Estimates, from a fitted model

compound | ML-estimated formation enthalpy per atom [eV/atom]
Mg$_{2}$SO$_{5}$ (C2/m, No. 12) | -2.49
Ti$_{2}$PdO$_{6}$ | -2.35
Ca4GeS6 | -1.85
Eu$_{3}$Pd$_{8}$ | -0.66
PtAs | -0.43
Na$_{2}$HfO$_{3}$ | -2.91
TlSF5 | -1.77
NaAgS | -0.70